Machine-learning estimates (not calculations)

Mn4Co8GaSi3 (R-3m) was studied in ML-DFT (r2SCAN), where its rms Fermi velocity equals 4.03 ×10⁵ m/s.